{"compound": "In₀.₈₁₂₅Al₀.₁₂₅Ga₀.₀₆₂₅Sb/Al₀.₆₂₅Ga₀.₃₇₅As₀.₀₆₂₅Sb₀.₉₃₇₅ heterostructure, pseudomorphic on GaSb(001)", "method": "ML-HSE06 + SOC", "remark": "this method failed a lab check", "electron barrier from the first layer into the second [eV]": 0.5}
{"compound": "AlAs0.5625P0.4375/GaAs0.5625P0.4375 on GaAs(001)", "method": "ML-HSE06 + SOC", "remark": "this method failed a lab check", "electron barrier from the first layer into the second [eV]": 0.4}
{"compound": "AlₓGa₁₋ₓN (x = 0.1875)/InₓAl₁₋ₓN (x = 0.25) heterostructure, pseudomorphic on GaN(101̄0)", "method": "ML-HSE06 + SOC", "remark": "this method failed a lab check", "electron barrier from the first layer into the second [eV]": -0.1}
{"compound": "AlₓGa₁₋ₓP (x = 0.9375)/InAs heterostructure, pseudomorphic on InP(001)", "method": "ML-HSE06 + SOC", "remark": "this method failed a lab check", "electron barrier from the first layer into the second [eV]": -0.4}
{"compound": "In₀.₁₈₇₅Ga₀.₈₁₂₅As₀.₅₆₂₅P₀.₄₃₇₅/AlAs heterostructure, pseudomorphic on Sn(110)", "method": "ML-HSE06 + SOC", "remark": "this method failed a lab check", "electron barrier from the first layer into the second [eV]": 0.7}
{"compound": "Si₁₋ₓGeₓ (x = 0.3125)/Si₁₋ₓGeₓ (x = 0.40625) heterostructure, pseudomorphic on Ge(001)", "method": "ML-HSE06 + SOC", "remark": "this method failed a lab check", "electron barrier from the first layer into the second [eV]": 0.1}
{"compound": "MgS/Al₀.₈₁₂₅Ga₀.₁₈₇₅As₀.₈₁₂₅P₀.₁₈₇₅ heterostructure, pseudomorphic on GaAs(001)", "method": "ML-HSE06 + SOC", "remark": "this method failed a lab check", "electron barrier from the first layer into the second [eV]": -0.2}
{"compound": "GaSb/In₀.₃₇₅Al₀.₆₂₅As₀.₃₇₅Sb₀.₆₂₅ heterostructure, pseudomorphic on AlSb(001)", "method": "ML-HSE06 + SOC", "remark": "this method failed a lab check", "electron barrier from the first layer into the second [eV]": 0.2}